Neural-network predictions for materials that may not exist (not simulated directly)

an ML model of a learned potential gives a-Si₂₄Sb₈Te₆₈ a mass density ρ_m of 4.67 g/cm3.
an ML model of a learned potential predicts that amorphous Sc–Si–O (18.6 at.% Sc, 17.9 at.% Si and 63.6 at.% O) has a mass density ρ_m of 2.99 g/cm3.
an ML model of a learned potential predicts that amorphous Si–Mg–O–N (26.4 at.% Si, 14.8 at.% Mg, 41.1 at.% O and 17.6 at.% N) has a mass density ρ_m of 2.71 g/cm3.
an ML model of a learned potential predicts that amorphous Si–Sr–La–Mg–O (20.5 at.% Si, 9.7 at.% Sr, 4.3 at.% La, 4.3 at.% Mg and 61.3 at.% O) has a mass density ρ_m of 3.52 g/cm3.
an ML model of a learned potential predicts that amorphous GaSiSe (atomic ratio Ga:Si:Se = 14:37:49) has a mass density ρ_m of 3.70 g/cm3.
an ML model of a learned potential gives amorphous SiAsSe (atomic ratio Si:As:Se = 19:5:76) a mass density ρ_m of 3.50 g/cm3.
an ML model of a learned potential gives amorphous Si–Ca–Ti–O (18.3 at.% Si, 14.1 at.% Ca, 5.7 at.% Ti and 62 at.% O) a mass density ρ_m of 2.96 g/cm3.
an ML model of a learned potential predicts that amorphous Si18Te72Se10 has a mass density ρ_m of 4.79 g/cm3.